A fitted model's guesses for possibly hypothetical materials (not first-principles results)

glassy Si₀.₄₆₃N₀.₅₃₇:H (18 at.% H, 2.310 g/cm3) by ML-r²SCAN (remark: a learned potential made the glass) → static dielectric constant 6.54
glassy tantalum scandium hafnium oxide (Sc/(Ta+Sc+Hf) = 0.26, Hf/(Ta+Sc+Hf) = 0.15) by ML-r²SCAN (remark: a learned potential made the glass) → static dielectric constant 19.1
glassy Se-S-As (32 at.% S and 6 at.% As, balance Se) by ML-r²SCAN (remark: a learned potential made the glass) → static dielectric constant 6.91
glassy boron yttrium tantalum oxide (Y/(B+Y+Ta) = 0.37, Ta/(B+Y+Ta) = 0.12) by ML-r²SCAN (remark: a learned potential made the glass) → static dielectric constant 11.3
glassy zinc silicon zirconium oxide (Si/(Zn+Si+Zr) = 0.22, Zr/(Zn+Si+Zr) = 0.07) by ML-r²SCAN (remark: a learned potential made the glass) → static dielectric constant 11.2
glassy tin indium zinc gallium oxide (In/(Sn+In+Zn+Ga) = 0.29, Zn/(Sn+In+Zn+Ga) = 0.24, Ga/(Sn+In+Zn+Ga) = 0.16) by ML-r²SCAN (remark: a learned potential made the glass) → static dielectric constant 14.7
glassy indium tungsten tin oxide (W/(In+W+Sn) = 0.26, Sn/(In+W+Sn) = 0.1) by ML-r²SCAN (remark: a learned potential made the glass) → static dielectric constant 15.8
glassy indium germanium zinc tin oxide (Ge/(In+Ge+Zn+Sn) = 0.18, Zn/(In+Ge+Zn+Sn) = 0.18, Sn/(In+Ge+Zn+Sn) = 0.15) by ML-r²SCAN (remark: a learned potential made the glass) → static dielectric constant 14.3
glassy In-Lu-O (cation ratio In:Lu = 73:27) by ML-r²SCAN (remark: a learned potential made the glass) → static dielectric constant 16.0
glassy Ge-Se-Ta-Ag (19 at.% Se, 12 at.% Ta and 4 at.% Ag, balance Ge) by ML-r²SCAN (remark: a learned potential made the glass) → static dielectric constant 24.2
amorphous Zn44Sn40Si16 oxide by ML-r²SCAN (remark: a learned potential made the glass) → static dielectric constant 12.5
glassy HfON (40.7 at.% Hf, 14.8 at.% O and 44.4 at.% N) by ML-r²SCAN (remark: a learned potential made the glass) → static dielectric constant 26.3
glassy Al-Y-O (cation ratio Al:Y = 63:37) by ML-r²SCAN (remark: a learned potential made the glass) → static dielectric constant 12.2
glassy magnesium lanthanum hafnium oxide (La/(Mg+La+Hf) = 0.32, Hf/(Mg+La+Hf) = 0.26) by ML-r²SCAN (remark: a learned potential made the glass) → static dielectric constant 18.8
amorphous N90Y10 oxynitride with 52% N by ML-r²SCAN (remark: a learned potential made the glass) → static dielectric constant 7.23
amorphous Te94W5H1 at 2.336 g/cm³ by ML-r²SCAN (remark: a learned potential made the glass) → static dielectric constant 33.3